Ag4Ir2Sr3 (C2/m, No. 12) / ML-r2SCAN meta-GGA / elastic constant (C44) 25.2 GPa
Sr3InN3 (Cmcm), (001) surface / ML-r2SCAN meta-GGA / estimated gap at face 0.31 eV
In5Bi3O12 (Ia-3d, No. 230) / ML-r2SCAN + spin-orbit coupling / conduction spin splitting coefficient α 0.0000 eV Å
AuCaLa (I4mm, No. 107) / ML-r2SCAN meta-GGA / resistivity times mean free path 16.6 ×10⁻¹⁶ Ω m²